Learned estimates of DFT results (not first-principles results).

ML-r²SCAN+rVV10 with HSE06 band edges run on Li2TiS3 (#2), sulfur on the lithium site (SLi) (remark: further charges may be stable) finished: transition level ε(0/-1) measured from the VBM = 1.05 eV
ML-r²SCAN+rVV10 run on Sc2GeSe5 (P21/m) finished: average electron effective mass = 0.63 mₑ